Estimates for ideal, clean interfaces

ML-estimated r2SCAN+rVV10 run on P-62m TaN(11-20) on P42/mnm MgF2(100) (remark: this method failed a lab check: work of separation) finished: work of separation = 1.3 J m⁻²
ML-estimated r2SCAN+rVV10 run on rhombohedral KPrS2 (10-14)/tetragonal GeO2 (100) interface finished: work of separation = 0.7 J m⁻²
ML-estimated r2SCAN+rVV10 run on Pnnm CuSe2(010) on I4/mmm In(001) finished: work of separation = 0.9 J m⁻²
ML-estimated r2SCAN+rVV10 run on P-3m1 Ni2In3(0001) on Fm-3m Ir(110) finished: work of separation = 4.1 J m⁻²
ML-estimated r2SCAN+rVV10 run on C15 YNi2 (100)/CsCl-type YbPd (110) interface finished: work of separation = 2.4 J m⁻²
ML-estimated r2SCAN+rVV10 run on cubic Mo3Ge (111)/trigonal MgBr2 (0001) interface (remark: this method failed a lab check: work of separation) finished: work of separation = 0.5 J m⁻²
ML-estimated r2SCAN+rVV10 run on rhombohedral ZnPtF6 (01-12)/hexagonal BaNiO3 (10-10) interface finished: work of separation = 0.9 J m⁻²
ML-estimated r2SCAN+rVV10 run on tetragonal VNi3 (112)/orthorhombic NiGe (101) interface finished: work of separation = 3.9 J m⁻²
ML-estimated r2SCAN+rVV10 run on orthorhombic RuP2 (010)/rhombohedral NiCl2 (0001) interface finished: work of separation = 0.3 J m⁻²
ML-estimated r2SCAN+rVV10 run on rhombohedral Bi4Se3 (0001)/cubic SrPd2 (111) interface finished: work of separation = 1.3 J m⁻²
ML-estimated r2SCAN+rVV10 run on P-6m2 ZrTe(10-10) on Fd-3m MgSc2S4(100) (remark: this method failed a lab check: work of separation) finished: work of separation = 0.5 J m⁻²
ML-estimated r2SCAN+rVV10 run on hexagonal ZrNi3 (10-10)/hexagonal GaN (10-10) interface (remark: this method failed a lab check: work of separation) finished: work of separation = 3.2 J m⁻²
ML-estimated r2SCAN+rVV10 run on tetragonal TiAlN2 (001) [rock salt (100)]/cubic GaN (110) interface (remark: this method failed a lab check: work of separation) finished: work of separation = 2.3 J m⁻²
ML-estimated r2SCAN+rVV10 run on Im-3m Li(100) on P4/nmm TaMoN(001) finished: work of separation = 1.5 J m⁻²
ML-estimated r2SCAN+rVV10 run on tetragonal CoPt (001)/rhombohedral KSmS2 (0001) interface (remark: this method failed a lab check: work of separation) finished: work of separation = 0.4 J m⁻²
ML-estimated r2SCAN+rVV10 run on tetragonal CdSnAs2 (110)/half-Heusler TaRuSb (110) interface finished: work of separation = 2.2 J m⁻²
ML-estimated r2SCAN+rVV10 run on cubic LaMg (111)/SiO2 (100) [I-42d] interface (remark: this method failed a lab check: work of separation) finished: work of separation = 2.8 J m⁻²
ML-estimated r2SCAN+rVV10 run on P21/m TaSe3(001) on P4/mmm TiAl(101) finished: work of separation = 1.8 J m⁻²
ML-estimated r2SCAN+rVV10 run on NaTl-type LiGa (110)/cubic CsPbBr3 (100) interface (remark: this method failed a lab check: work of separation) finished: work of separation = 0.8 J m⁻²
ML-estimated r2SCAN+rVV10 run on monoclinic V2O5 (001)/olivine-type Ca2GeO4 (101) interface finished: work of separation = 0.6 J m⁻²
ML-estimated r2SCAN+rVV10 run on Fd-3m Ge(110) on P4/nmm LaOF(100) finished: work of separation = 1.3 J m⁻²
ML-estimated r2SCAN+rVV10 run on cubic LaZn (110)/monoclinic ZrSe3 (001) interface (remark: this method failed a lab check: work of separation) finished: work of separation = 2 J m⁻²
ML-estimated r2SCAN+rVV10 run on Cu (111) bonded to SrMoO3 (110) (cubic perovskite type) (remark: this method has passed no lab check, and failed one on pairs that react) finished: work of separation = 1.4 J m⁻²
ML-estimated r2SCAN+rVV10 run on RuAl(110) on B-ended ScB2(11−21) (aluminium diboride structure) (remark: this method has passed no lab check, and failed one on pairs that react) finished: work of separation = 4.2 J m⁻²